{"formula": "AlₓGa₁₋ₓN (x = 0.1875)/MgₓZn₁₋ₓO (x = 0.125) heterojunction, strained to GaN (0001)", "xc": "ML-HSE06 with spin–orbit coupling", "remark": "this method failed a lab check", "ΔEv (Al₀.₁₈₇₅Ga₀.₈₁₂₅N relative to Mg₀.₁₂₅Zn₀.₈₇₅O) [eV]": -0.13}
{"formula": "ZnS₁₋ₓTeₓ (x = 0.5625)/InₓAl₁₋ₓP (x = 0.5625) heterojunction, strained to InP (110)", "xc": "ML-HSE06 with spin–orbit coupling", "remark": "this method failed a lab check", "ΔEv (ZnS₀.₄₃₇₅Te₀.₅₆₂₅ relative to In₀.₅₆₂₅Al₀.₄₃₇₅P) [eV]": 0.16}
{"formula": "Al₀.₆₂₅Ga₀.₃₇₅As₀.₆₈₇₅P₀.₃₁₂₅/InP heterojunction, strained to InP (001)", "xc": "ML-HSE06 with spin–orbit coupling", "remark": "this method failed a lab check", "ΔEv (Al₀.₆₂₅Ga₀.₃₇₅As₀.₆₈₇₅P₀.₃₁₂₅ relative to InP) [eV]": 0.24}
{"formula": "ZnₓMg₁₋ₓSe (x = 0.1875)/Hg₀.₃₁₂₅Zn₀.₆₈₇₅S₀.₆₈₇₅Se₀.₃₁₂₅ heterojunction, strained to InP (001)", "xc": "ML-HSE06 with spin–orbit coupling", "remark": "this method failed a lab check", "ΔEv (Zn₀.₁₈₇₅Mg₀.₈₁₂₅Se relative to Hg₀.₃₁₂₅Zn₀.₆₈₇₅S₀.₆₈₇₅Se₀.₃₁₂₅) [eV]": -0.71}